Surrogate-model predictions

{"compound": "tetragonal Ba2Nb5O9(001)/WC-type ZrTe(10-10) interface", "method": "ML-r2SCAN+rVV10", "separation work [J/m²]": 1}
{"compound": "cubic HfC(100)/cubic VN(100) interface", "method": "ML-r2SCAN+rVV10", "separation work [J/m²]": 2}
{"compound": "I4/mmm TiAl3(101) on R-3c Zr3O(0001)", "method": "ML-r2SCAN+rVV10", "separation work [J/m²]": 3.4}
{"compound": "cubic TiN(100)/cubic NbRuSb(100) interface", "method": "ML-r2SCAN+rVV10", "remark": "this method failed a lab check: work of separation", "separation work [J/m²]": 2}